Estimated by a model fitted to DFT

Task: estimate the ML-r2SCAN+rVV10 result for an Ag3Sn(001) [Pmmn]/BaHI(001) [P4/nmm] stack (remark: this method failed a lab check: work of separation).
Answer: W_sep 0.32 J/m²

Q: What does ML-r2SCAN+rVV10 give for a HfB2(0001) [P6/mmm]/CaTi2O4(001) [Cmcm] stack?
A: The W_sep is 2.66 J/m².

Q: What does ML-r2SCAN+rVV10 give for Ir(111) on B-ended ReB2(0001) (rhenium diboride structure) (remark: this method has passed no lab check, and failed one on pairs that react)?
A: The W_sep is 3.25 J/m².

Q: What does ML-r2SCAN+rVV10 give for a Ca3SnO(110) [Pm-3m]/BaZnF4(010) [Cmc21] stack?
A: The W_sep is 0.68 J/m².

Task: estimate the ML-r2SCAN+rVV10 result for an YSi(010) [Cmcm]/PbS(110) [Fm-3m] stack (remark: this method failed a lab check: work of separation).
Answer: W_sep 1.5 J/m²

Q: What does ML-r2SCAN+rVV10 give for a HfB2(0001) [P6/mmm]/PdGe(011) [Pnma] stack?
A: The W_sep is 3.72 J/m².

Task: estimate the ML-r2SCAN+rVV10 result for a Cr5B3(112) [I4/mcm]/AlTi4N3(0001) [P63/mmc] stack.
Answer: W_sep 5.43 J/m²

Q: What does ML-r2SCAN+rVV10 give for an AlN(10-10) [P63mc]/YAlO3(110) [Pnma] stack?
A: The W_sep is 2.6 J/m².

Q: What does ML-r2SCAN+rVV10 give for the Bi(0001)/Co-terminated CoSi(111) interface (remark: this method has passed no lab check, and failed one on pairs that react)?
A: The W_sep is 0.99 J/m².

Task: estimate the ML-r2SCAN+rVV10 result for a HoTl(100) [Pm-3m]/ZrW2(110) [Fd-3m] stack.
Answer: W_sep 3.8 J/m²

Task: estimate the ML-r2SCAN+rVV10 result for a Ti(10-10) [P63/mmc]/NiSi2(110) [Fm-3m] stack.
Answer: W_sep 3.84 J/m²

Q: What does ML-r2SCAN+rVV10 give for a Ti3AlC(100) [Pm-3m]/BiOI(001) [P4/nmm] stack (remark: this method failed a lab check: work of separation)?
A: The W_sep is 0.87 J/m².

Q: What does ML-r2SCAN+rVV10 give for a Si3N4(0001) [P63/m]/BaMg2P2(0001) [P-3m1] stack?
A: The W_sep is 2.67 J/m².

Task: estimate the ML-r2SCAN+rVV10 result for a MoO2(010) [P21/c]/ErAs(100) [Fm-3m] stack.
Answer: W_sep 1.3 J/m²

Task: estimate the ML-r2SCAN+rVV10 result for a SnSb2Te4(0001) [R-3m]/CdS(0001)B [P63mc] stack.
Answer: W_sep 0.34 J/m²

Q: What does ML-r2SCAN+rVV10 give for the Al(001)/MgF2(110) interface (remark: this method failed a lab check: a work of adhesion's change between two substrates)?
A: The W_sep is 0.41 J/m².